A fitted model's guesses for materials that may not exist (not calculations):

MgReN3 (Cmme)
functional: ML-HSE06 hybrid DFT
estimated energy band gap: 1.93 eV

Na6CdAs2Se (P63/mmc)
functional: ML-HSE06 hybrid DFT
estimated energy band gap: 1.13 eV

Li3V2Cl9 (P63/mmc)
functional: ML-HSE06 hybrid DFT
estimated energy band gap: 2.54 eV

LiErS2 (R-3m)
functional: ML-DD-r2SCANH with spin-orbit coupling
remark: 4f levels left out
estimated energy band gap: 3.50 eV

V6CoPPtO14 (Pmm2)
functional: ML-HSE06 hybrid DFT
estimated energy band gap: 1.69 eV

K3Na2YF9 (P-3m1)
functional: ML-HSE06 hybrid DFT
estimated energy band gap: 0.00 eV

YAlN2 (I-42d)
functional: ML-HSE06 hybrid DFT
estimated energy band gap: 3.77 eV

LiYbSiS4 (P21)
functional: ML-HSE06 hybrid DFT
estimated energy band gap: 1.85 eV

SrNd2BeO5 (Pna21)
functional: ML-HSE06+D3
remark: 4f levels left out
estimated energy band gap: 5.44 eV

Re3CN (P3m1)
functional: ML-HSE06 hybrid DFT
estimated energy band gap: 0.00 eV

Li2Mg3O4 (R-3m)
functional: ML-HSE06 hybrid DFT
estimated energy band gap: 6.61 eV

Ba4Sb2Se (I-42d)
functional: ML-HSE06 hybrid DFT
estimated energy band gap: 1.56 eV

BeCdZnAsP (P3m1)
functional: ML-HSE06 hybrid DFT
estimated energy band gap: 0.87 eV

Ag2MnF6 (P42/mnm)
functional: ML-HSE06 hybrid DFT
estimated energy band gap: 2.56 eV

CuCrTiO4 (P-1)
functional: ML-HSE06 hybrid DFT
estimated energy band gap: 2.27 eV

C12H12BiI3N2 (P-1)
functional: ML-HSE06 hybrid DFT
estimated energy band gap: 3.05 eV

Th2SbON (Cmm2)
functional: ML-HSE06 hybrid DFT
estimated energy band gap: 0.86 eV

CoTi2O2(AsO4)2 (P21/c)
functional: ML-HSE06 hybrid DFT
estimated energy band gap: 4.02 eV

Rb2NaAmBr6 (Fm-3m)
functional: ML-HSE06 hybrid DFT
estimated energy band gap: 2.51 eV

Na16Tl4SnS12 (I23)
functional: ML-HSE06 hybrid DFT
estimated energy band gap: 2.57 eV

Pa2OBr8 (C2)
functional: ML-HSE06 hybrid DFT
estimated energy band gap: 3.18 eV

Na2VF6 (Pnma)
functional: ML-HSE06 hybrid DFT
estimated energy band gap: 3.41 eV

Rb2NiCo2S4 (Fmmm)
functional: ML-HSE06 hybrid DFT
estimated energy band gap: 2.24 eV

YGa3O6 (P21/c)
functional: ML-HSE06 hybrid DFT
estimated energy band gap: 4.81 eV